Estimates for ideal, clean interfaces

## tetragonal TeO₂(101) grown on cubic BaSe(100)
ML-r2SCAN+rVV10 results
work of separation: 0.7 J/m²

## cubic Al(100) grown on cubic BP(110)
ML-r2SCAN+rVV10 results
remark: this method failed a lab check: work of separation
work of separation: 1.83 J/m²

## tetragonal VNi₃(001) grown on cubic Rb₂O(111)
ML-r2SCAN+rVV10 results
remark: this method failed a lab check: work of separation
work of separation: 0.59 J/m²

## hexagonal Ho(0001) grown on cubic NdZn(110)
ML-r2SCAN+rVV10 results
work of separation: 2.42 J/m²

## hexagonal Si₃N₄(101̄0) grown on rhombohedral ScBO₃(101̄4)
ML-r2SCAN+rVV10 results
work of separation: 1.58 J/m²

## hexagonal WC(112̄0) grown on orthorhombic SiSe₂(100)
ML-r2SCAN+rVV10 results
remark: this method failed a lab check: work of separation
work of separation: 1.82 J/m²

## I41/amd Sn(100) on I-4 Zr3Te(110)
ML-r2SCAN+rVV10 results
work of separation: 3.02 J/m²

## tetragonal AgInSe₂(110) grown on tetragonal MnO₂(100)
ML-r2SCAN+rVV10 results
work of separation: 0.84 J/m²

## tetragonal V₃B₂(201) grown on orthorhombic NiFe₂O₄(100) [spinel (110)]
ML-r2SCAN+rVV10 results
remark: this method failed a lab check: work of separation
work of separation: 3.13 J/m²

## cubic Li₂Se(110) grown on tetragonal SrS₂(001)
ML-r2SCAN+rVV10 results
work of separation: 0.71 J/m²

## hexagonal NiSb(0001) grown on rhombohedral YOF(0001)
ML-r2SCAN+rVV10 results
remark: this method failed a lab check: work of separation
work of separation: 1.14 J/m²

## cubic ZrB₁₂(110) grown on cubic Cr(100)
ML-r2SCAN+rVV10 results
work of separation: 5.56 J/m²